Surrogate-model predictions

ML-HSE06 predicts that Ca on Si's site next to Ge on Si's site in α-quartz SiO2 has a binding energy (positive if they attract) (Ca_Si(+2) + Ge_Si(0) → Ca_Si–Ge_Si(+2)) of 0.32 eV. ML-predicted HSE06 gives an Y_In substitution beside Ti substituting for In in bixbyite In2O3 a binding energy in the neutral charge state of 0.1 eV. ML-HSE06 predicts that the S_Si-Fe_i complex in c-Si has a binding energy (attraction positive) for S_Si(+1) + Fe_i(0) → S_Si–Fe_i(+1) of 0.73 eV. ML-estimated HSE06 predicts that a single Hf atom replacing Y directly beside the Cu_Y substitutional defect in bixbyite Y2O3 has a binding energy (positive if they attract) (Cu_Y(-1) + Hf_Y(+1) → Cu_Y–Hf_Y(0)) of 0.52 eV.